Machine-learning estimates, not calculations

surrogate r2SCAN+rVV10 predicts that TiSi2(111) [Fddd] covered by cubic ZrC(100) has an interfacial work of separation of 2.42 J/m².